1. Pd, dilute-limit Ag incorporation: ML-DFT-r2SCAN enthalpy of dissolution of the solute from its elemental form -0.01 eV
2. Ni(111) on LiTaO3(11−20) (lithium niobate structure): ML-r2SCAN+rVV10 with HSE06 band edges Schottky barrier to the conduction band 1.56 eV
3. Bi12GeO20 (space group I-4), (100) surface: ML-DFT-r2SCAN valence band maximum below the vacuum level 5.25 eV
4. junction between ZnSe and In0.1875Al0.8125As0.4375P0.5625, (001) orientation, at the in-plane lattice constant of GaAs0.5P0.5: ML-HSE06+SOC (remark: this method failed a lab check) conduction band discontinuity ΔEc (positive if higher in In0.1875Al0.8125As0.4375P0.5625) -0.10 eV
5. Na (110) on CoO-terminated PtCoO2 (01−11): ML-r2SCAN+rVV10 (remark: this method failed a lab check) ideal work of separation 2.02 J m⁻²
6. MgCuGe2 (space group P21/m): ML-DFT-r2SCAN plasma frequency ωp 5.25 eV
7. a-Al2O3/crystalline TaWN2 interface: ML-DFT-r2SCAN (remark: a learned potential made the glass; this method failed a lab check) effective work function 4.83 eV
8. a-Ga20Ge6As28Se12S34 (at.%): ML-r2SCAN+D3 (remark: a learned potential made the glass) ΔEf -0.31 eV atom⁻¹
9. Mg7Zr7CuNi7O29 (space group Cmc21): ML-DFT-HSE06 formation enthalpy -2.62 eV atom⁻¹
10. CrC6 (space group P6/mmm): ML-r2SCAN+rVV10, quasi-harmonic to first order r²SCAN orientation-averaged coefficient of linear thermal expansion at 300 K 6.2 ppm/K
11. Cd4OS3 (space group Pmn2_1, #31), N-on-S substitution: ML-DFT-HSE06 (remark: further charges may be stable) acceptor ionization energy (-1/0) 0.85 eV
12. Ge2Si5As(01-13) (space group P-3m1, #164): ML-DFT-r2SCAN surface energy γ 1.23 J m⁻²
13. Zn14Cd14Ge3Te21Rh2S10 (space group C2), (30-1) surface, from the bulk band edges: ML-DFT-HSE06 valence band maximum below the vacuum level 5.27 eV
14. V2Sr2O5(100) (space group Pnma, #62), from the bulk band edges: ML-DFT-HSE06 valence band maximum below the vacuum level 4.28 eV
15. amorphous In86Te8N6 oxide: ML-r2SCAN with HSE06's shift (remark: a learned potential made the glass; this method failed a lab check) estimated Tauc gap energy ET 2.29 eV
16. junction between NaSbO3 and SrTi0.5Sn0.5O3, (001) orientation, at the in-plane lattice constant of YScO3: an ML model of a dielectric-dependent hybrid+SOC (remark: this method failed a lab check) valence band discontinuity ΔEv (positive if higher in NaSbO3) -0.43 eV